Approximate values from a learned model for materials that may not exist (not first-principles results)

At the ML-GGA-PBEsol level, TbNi2Ge2 (I4/mmm, tetragonal) shows a rigidity modulus of 55 GPa.
At the ML-r²SCAN level, Li2LuYCo2H12 (F-43m, cubic) (temperature: 300) shows a Tr(κL)/3 of the isotopically pure material at 300 K (BTE, r2SCAN functional) of 4 W/mK.
According to ML-r²SCAN, Fe2Si3 (Pbcn, orthorhombic) (temp. 300 K) has an isotope-pure lattice thermal conductivity (LTC) of 10 W/mK.
At the ML-r²SCAN level, a (10-17) slab of HgZnTeS (R3m, rhombohedral) shows a work function φ of 5.0 eV.